# Surrogate-model predictions

We ran ML-r²SCAN on Pd12VHf3 in P4/mmm and found that its transverse sound speed is 2.75 km/s.

When Ba4Fe8AgPd3 in I4/mcm is calculated with ML-r²SCAN, the transverse sound speed is 1.73 km/s.

When Mg6PdGa in I4/mmm is calculated with ML-r²SCAN, the transverse sound speed is 2.68 km/s.

When Sc2Pd3PtAl2 in P3m1 is calculated with ML-r²SCAN, the transverse sound speed is 2.26 km/s.

When Ga5Pd4Rh in P4/mmm is calculated with ML-r²SCAN, the transverse sound speed is 1.84 km/s.

When Bi4GeS7 in P-3m1 is calculated with ML-r2SCAN+rVV10, the transverse sound speed is 1.93 km/s.

When Ta4TiB6 in Cmmm is calculated with ML-r²SCAN, the transverse sound speed is 4.46 km/s.

When VAl3O4 in Cmmm is calculated with ML-r2SCAN+U, the transverse sound speed is 5.56 km/s.